Approximate values from a learned model for known or invented materials (not simulated directly):

- Fe2ThSi2 (I4/mmm), (105) surface plane: ML-r²SCAN specific surface energy 1.7 J m⁻²
- MoTiS2 (Pmmn), (001) surface plane: ML-r²SCAN specific surface energy 0.6 J m⁻²
- Mg23Ca6Y (Fm-3m), (331) surface plane: ML-r²SCAN specific surface energy 0.8 J m⁻²
- Ta7HfN8 (Fm-3m), (100) surface plane: ML-r²SCAN specific surface energy 1.3 J m⁻²
- PbCs (I41/acd), (112) surface plane: ML-r²SCAN specific surface energy 0.2 J m⁻²
- PbScO2F (P4mm), (111) surface: ML-r²SCAN specific surface energy 0.8 J m⁻²
- Ga16Ir7Y6 (Fm-3m), (100) surface plane: ML-r²SCAN specific surface energy 1.4 J m⁻²
- Zr3PdN2 (P63/mmc), (10-11) surface plane: ML-r²SCAN specific surface energy 1.8 J m⁻²
- triiron tetrasulfide (R-3), (10-14) surface plane: ML-r²SCAN specific surface energy 0.4 J m⁻²
- Ba3MgAsNbO9 (P3m1), (11-21) surface plane: ML-r²SCAN specific surface energy 1.1 J m⁻²
- W2Mg6O (P21/c), (010) surface plane: ML-r²SCAN specific surface energy 1.0 J m⁻²
- AuAg32Cu8F39 (P4), (001) surface plane: ML-r²SCAN specific surface energy 0.4 J m⁻²
- Nb2RhZn2 (P4/mnc), (111) surface: ML-r²SCAN specific surface energy 2.1 J m⁻²
- RhSrSb (Im-3m), (110) surface plane: ML-r²SCAN specific surface energy 0.7 J m⁻²
- Cr2ScS4 (Imma), (121) surface plane: ML-r²SCAN+rVV10 specific surface energy 0.9 J m⁻²
- Po2O (P312), (0001) surface plane: ML-r²SCAN specific surface energy 0.1 J m⁻²
- Zn4Pt2Ni3 (P21), (001) surface plane: ML-r²SCAN specific surface energy 1.6 J m⁻²
- sodium perchlorate (Pnma), (210) surface plane: ML-r²SCAN specific surface energy 0.2 J m⁻²
- ZnPt8Mn2 (C2/m), (101) surface plane: ML-r²SCAN specific surface energy 1.8 J m⁻²
- C13H13N3O6 (P-1), (001) surface: ML-r²SCAN specific surface energy 0.1 J m⁻²
- Gd2Be2O5 (C2/c), (021) surface: ML-r²SCAN specific surface energy 1.3 J m⁻²
- ZrInCl7 (P21/c), (11-2) surface plane: ML-r²SCAN specific surface energy 0.1 J m⁻²
- FeLaGe (P-62m), (11-20) surface plane: ML-r²SCAN specific surface energy 1.0 J m⁻²
- Ti2BiSe (R3m), (01-18) surface: ML-r²SCAN specific surface energy 0.6 J m⁻²